# A fitted model's guesses for materials that may not exist (not calculations)

Q: What does ML-DFT-r2SCAN give for tin in molybdenum at 600 K?
A: The free energy of solute segregation to grain boundaries is -0.92 eV.

Q: What does ML-DFT-r2SCAN give for phosphorus in copper at 750 K?
A: The free energy of solute segregation to grain boundaries is -0.84 eV.

Q: What does ML-DFT-r2SCAN give for Se in Al at 550 K?
A: The free energy of solute segregation to grain boundaries is -0.91 eV.

Q: What does ML-DFT-r2SCAN give for aluminum in tungsten at 500 K?
A: The free energy of solute segregation to grain boundaries is -0.57 eV.

Q: What does ML-DFT-r2SCAN give for Fe in Ir at 800 K?
A: The free energy of solute segregation to grain boundaries is -0.15 eV.

Q: What does ML-DFT-r2SCAN give for Cu in Rh at 750 K?
A: The free energy of solute segregation to grain boundaries is -0.24 eV.

Task: estimate the ML-DFT-r2SCAN result for rhenium in tantalum at 750 K.
Answer: free energy of solute segregation to grain boundaries -0.14 eV

Task: estimate the ML-DFT-r2SCAN result for P in Pt at 400 K.
Answer: free energy of solute segregation to grain boundaries -1.49 eV